Rb2TlSb (P21/m) by ML-r²SCAN+rVV10 -> electron effective mass 0.54 m0
C12H12CsTe2O8 (P21/c) by ML-r²SCAN+rVV10 -> electron effective mass 4.3 m0
C14H20O4 (P-1) by ML-r²SCAN+rVV10 -> electron effective mass 5.6 m0
C3H20Cl2N2O5Pt (P-1) by ML-r²SCAN+rVV10 -> electron effective mass 4.9 m0
Ba3Ti6O12N2 (P-3) by ML-DFT (r2SCAN) -> electron effective mass 3.5 m0
RbAlW2O8 (P-3m1) by ML-DFT (r2SCAN) -> electron effective mass 5.7 m0
Sr4V4Zn3F21 (R3m) by ML-r²SCAN+U -> electron effective mass 0.58 m0
I3SbO7 (P-1) by ML-HSE06 with spin-orbit coupling where it matters, over all directions -> electron effective mass 1.04 m0
Rb2NaNp3O12 (R-3m) by ML-DFT (r2SCAN) -> electron effective mass 17.6 m0
AgScSiS4 (I-4) by ML-r²SCAN+rVV10 -> electron effective mass 2.18 m0
HgInAlS4 (P1) by ML-r²SCAN+rVV10 -> electron effective mass 0.261 m0
Lu3Bi3Sb2Se12 (Fmm2) by ML-r²SCAN+rVV10 -> electron effective mass 0.29 m0
RbGaUBr6 (P-31c) by ML-r²SCAN+U+rVV10 -> electron effective mass 32 m0
CsK3Ba2Bi6O14 (P31m) by ML-DFT (r2SCAN) -> electron effective mass 0.57 m0
RbCs2SbO4 (P-1) by ML-DFT (r2SCAN) -> electron effective mass 0.46 m0
TlGaSe2 (I4/mcm), carriers: both by ML-HSE06 with spin-orbit coupling where it matters -> electron effective mass 0.29 m0